formula, symmetry, system, theory, ionisation energy [eV]
Ga24Ge5O46(PdO2), P2/m, (101) surface, ML-DFT (r2SCAN), 7.6
C10H14B2CdCl4N2O4, P-1, (001) surface, ML-r²SCAN+rVV10, 6.7
Cd1 Mg1 P2 Sr1, C2/m, (20-1) surface plane, ML-r²SCAN+rVV10, 3.9
Mg1 Na2 Si1 Te4, I-42m, (211) surface plane, ML-r²SCAN+rVV10, 4.9
YFeO3, Pcca, (111) surface, ML-r²SCAN+U, 5.6
Mn3AlAs3, P42/mnm, (310) surface, ML-r²SCAN+rVV10, 4.9
Li1 Nb1 Ni1 O4, P4_122, (110) surface plane, ML-DFT (r2SCAN), 5.7
Ba1 Hg1 Te2, I4/mcm, (112) surface plane, ML-r²SCAN+rVV10, 4.9